Surrogate-model predictions (not simulated directly)

* zirconium iridium selenide Zr7Ir2Se2 (space group Imm2): ML-r2SCAN meta-GGA estimated band gap 0.00 eV
* Li2B3C2N (space group Cmcm): ML-TASK estimated band gap 1.48 eV